Sm$_2$NiB$_4$O$_{10}$ (P2$_1$/c, No. 14), at 300 kelvin | ML-r2SCAN+U | anharmonic phonon linewidth as a percentage of phonon frequency (weighted by heat capacity): 1.19
BaTa$_2$Zn$_3$Ga$_2$O$_{12}$ (C2/c, No. 15), at 300 kelvin | ML-r2SCAN | anharmonic phonon linewidth as a percentage of phonon frequency (weighted by heat capacity): 2.72
KTbS2 (R-3m), at 300 K | ML-r2SCAN+rVV10 | anharmonic phonon linewidth as a percentage of phonon frequency (weighted by heat capacity): 1.41
Al2FeAgAu2S6 (P-1), at 300 K | ML-r2SCAN | anharmonic phonon linewidth as a percentage of phonon frequency (weighted by heat capacity): 3.97
Si3I2Cl4O3 (P312), at 300 K | ML-r2SCAN+U | anharmonic phonon linewidth as a percentage of phonon frequency (weighted by heat capacity): 4.30
ordered Mg$_{0.2}$Zn$_{0.8}$S (P3m1, No. 156), at 300 kelvin | ML-r2SCAN | anharmonic phonon linewidth as a percentage of phonon frequency (weighted by heat capacity): 1.11
In$_3$Ga$_2$Ag$_5$Ge$_5$Te$_{20}$ (P2$_1$, No. 4), at 300 kelvin | ML-r2SCAN | anharmonic phonon linewidth as a percentage of phonon frequency (weighted by heat capacity): 3.53
ordered SbTe$_{0.5}$S$_{2.5}$ (Cmcm, No. 63), at 300 kelvin | ML-r2SCAN | anharmonic phonon linewidth as a percentage of phonon frequency (weighted by heat capacity): 6.31
barium gadolinium niobate (Ba$_2$GdNbO$_6$) (P2$_1$/c, No. 14), at 300 kelvin | ML-r2SCAN | anharmonic phonon linewidth as a percentage of phonon frequency (weighted by heat capacity): 5.19
K$_3$BP$_2$ (C2/c, No. 15), at 300 kelvin | ML-r2SCAN+rVV10 | anharmonic phonon linewidth as a percentage of phonon frequency (weighted by heat capacity): 5.01
Ba$_8$CoNb$_6$O$_{24}$ (P$\bar{3}$m1, No. 164), at 300 kelvin | ML-r2SCAN+U | anharmonic phonon linewidth as a percentage of phonon frequency (weighted by heat capacity): 2.69
Si3NiPd2S6O3 (P-1), at 300 K | ML-r2SCAN+rVV10 | anharmonic phonon linewidth as a percentage of phonon frequency (weighted by heat capacity): 1.51
Sr$_5$O$_2$(AsO$_4$)$_2$ (P$\bar{1}$, No. 2), at 300 kelvin | ML-r2SCAN | anharmonic phonon linewidth as a percentage of phonon frequency (weighted by heat capacity): 4.78
YO2 (P-1), at 300 K | ML-r2SCAN | anharmonic phonon linewidth as a percentage of phonon frequency (weighted by heat capacity): 3.00
aluminum orthotantalate (AlTaO$_4$) (Cmcm, No. 63), at 300 kelvin | ML-r2SCAN | anharmonic phonon linewidth as a percentage of phonon frequency (weighted by heat capacity): 1.52
Ge$_7$S$_{10}$ (R32, No. 155), at 300 kelvin | ML-r2SCAN | anharmonic phonon linewidth as a percentage of phonon frequency (weighted by heat capacity): 1.63